Learned estimates of DFT results (not calculations):

Compound; Symmetry; Case; Method; Remark; Result
Ga₃Ni₃Al; Cmmm; -; ML-r2SCAN; -; bare plasma frequency ωpl 5.6 eV
ZnAl2GeN4; I-42m; -; ML-G0W0 with spin-orbit coupling; -; estimated VBM–CBM gap 4.8 eV
Cu₂WO₄; P1̄; Pt on the Cu site (Pt_{Cu}); ML-HSE06; further charges may be stable; (0/-) level relative to the valence band maximum 1.6 eV
LiCl·H₂O; Cmcm; N on the O site (N_{O}); ML-HSE06; further charges may be stable; (0/-) level relative to the valence band maximum 3.3 eV
RuNi₃Ge₄ (001); Pm; -; ML-RPBE; -; nitrogen adsorption energy calculated with the RPBE functional 0.9 eV
amorphous Al–As–S (32 at.% Al, 12 at.% As and 56 at.% S); -; -; ML-HSE06; a learned potential made the glass; estimated electronic band gap ignoring tail states 3.1 eV
Lu₂CuS (010); Cmcm; -; ML-r2SCAN+rVV10; -; E_surf 0.9 J/m2
nickel disulphide (0001); P3̄m1; -; an ML model of the study of adsorption in HSE06 (starting from r2SCAN+rVV10's structures); -; energy of adsorption of CO from the Heyd–Scuseria–Ernzerhof (HSE06) functional 0.0 eV
Mg₃RhGa (023); Cmcm; -; ML-PBEsol; -; E_surf 1.1 J/m2
AsCoS; P213; P on S's site; ML-r2SCAN with HSE06 band edges; further charges may be stable; (+/0) level relative to the valence band maximum 0.2 eV
1L SnS₂ on a Ti₂CCl₂ electrode; -; -; ML-r2SCAN+rVV10 with HSE06 band edges; this method failed a lab check; n-SBH 0.3 eV
cubic pyrochlore scandium digermanate; -; O vacancy (V_{O}); ML-r2SCAN with HSE06 band edges; further charges may be stable; (+/0) level relative to the valence band maximum 3.4 eV
Mg2Be4Zn4Se5O5; I-4; (100) surface; ML-r2SCAN+rVV10; -; ionization energy 5.9 eV
Ca₃Sn₂O₇ (111); Cmcm; from the bulk band edges; ML-r2SCAN; -; ionization energy 5.8 eV
C₈H₁₃NO₆; P2₁; -; ML-r2SCAN+rVV10; -; enthalpy of formation -0.5 eV/atom
Na₄In₄Te₇Se (101); Cc; -; ML-r2SCAN; -; H adsorption energy (r2SCAN) 0.5 eV
Fe₂Ru₃Sn; P3̄m1; -; ML-r2SCAN, from the Fermi surface; -; average unscreened plasma frequency 3.5 eV
NaNbO₃/Ca₀.₅Pb₀.₅HfO₃ heterojunction, coherently strained to (001)-oriented PbSnO₃; -; -; an ML model of a dielectric-dependent hybrid with spin–orbit coupling; this method failed a lab check; CBM of the second layer relative to the first layer 2.1 eV
MgNi₂Fe(PO₄)₃; P2₁2₁2₁; Mg diffusion via vacancies, ion charge: 2, path: the easiest; ML-r2SCAN+U on a learned potential's paths; -; migration barrier 1.4 eV
Ca₆Sc₂FeCo₂; C2/m; -; ML-r2SCAN; -; shear modulus of elasticity 14 GPa
Cr₂Nb₃WO₁₂; I4₁md; T = 300 K; ML-r2SCAN+U; -; phonon thermal conductivity of the isotopically pure crystal 8 W/mK
Im-3m Cs(100) on P63/mmc MoSe2(0001); -; -; ML-r2SCAN+rVV10 with HSE06 band edges; this method failed a lab check; n-SBH 0.4 eV
β-(Al₀.₇₅Ga₀.₂₅)₂O₃/β-Ga₂O₃ heterojunction, coherently strained to (2̄01)-oriented β-Al₀.₅Ga₁.₅O₃; -; -; an ML model of a dielectric-dependent hybrid with spin–orbit coupling; this method failed a lab check; CBM of the second layer relative to the first layer -1.3 eV
amorphous Ta₀.₆Zn₀.₂₉Hf₀.₁₁Ox; -; -; ML-r2SCAN+rVV10; a learned potential made the glass; ρ 7.6 g/cm^3
Ti₂Ni₂Ga (211); P4/mbm; -; ML-r2SCAN; -; E_surf 2.0 J/m2
Ba₂LaSbO₆; R3̄; N on the O site (N_{O}); ML-DD-RSH-CAM; further charges may be stable; (0/-) level relative to the valence band maximum 3.4 eV
PdH₂Se₄O₁₄; P2₁/c; -; ML-r2SCAN+rVV10; -; B0 27 GPa
Li3Y3Te2C18Se4; Pmn21; -; ML-r2SCAN; -; enthalpy of formation -0.6 eV/atom
Be₃Cu₃MoO₈; I4̄3m; -; ML-PBEsol; -; intrinsic resistivity at 300 K 112 micro-ohm cm
TmIn₃(100) (Pm3̄m) contact to AlAs(100) (F4̄3m); -; -; ML-r2SCAN+rVV10 with HSE06 band edges; "this method failed a lab check; 4f levels left out"; n-SBH 0.8 eV
MgC₆N₂H₄SCl; Ima2; -; ML-r2SCAN and r2SCAN+rVV10; -; electronic dielectric constant 3.2
Ag₂ZnSiS₄; Pc; Cl on the S site (Cl_{S}), in the growth regime where the defect forms most readily; ML-r2SCAN with HSE06 band edges; further charges may be stable; E_form (EF at midgap) 1.0 eV